Estimates for ideal, clean interfaces

| formula | theory | work of separation [J/m²] |
|---|---|---|
| GdNbO₄(110) covered by Cu₃PSe₄(010) | ML-estimated r2SCAN+rVV10 | 0.56 |